Neural-network predictions for possibly hypothetical materials (not simulated directly).

When Sr$_2$Cu$_3$ in P-3m1 is calculated with ML-r2SCAN, the mean linear thermal expansion at 300 K is 17.8 ppm/K.
We ran ML-r2SCAN on the Au$_5$MnSnSi$_2$(1 1 1) surface in Pm and found that its adsorption energy of CO by r2SCAN is -0.66 eV.
We ran ML-r2SCAN on the Fe$_7$Ni$_2$(1 0 0) surface in C2/m and found that its surface energy is 2.47 J/m².
We ran ML-r2SCAN+rVV10 and HSE06 on VO$_3$ in C2/m and found that its electronic permittivity is 3.95.